Ca5Ni9P7 in P-6, Ni and Ca on each other's sites, charge: 0 by ML-r²SCAN => energy to exchange two nearby atoms 2.95 eV
Ga<sub>2</sub>GeTe in I-42d by ML-r²SCAN => static dielectric constant 16.7
amorphous Se<sub>82</sub>Te<sub>11</sub>As<sub>7</sub> by ML-r2SCAN+rVV10 (remark: a learned potential made the glass) => density 4.45 g/cm³
Sr<sub>2</sub>(O<sub>2</sub>)Cl<sub>3</sub> in C2/m by ML-r2SCAN+rVV10 => electron effective mass 26.4 m_e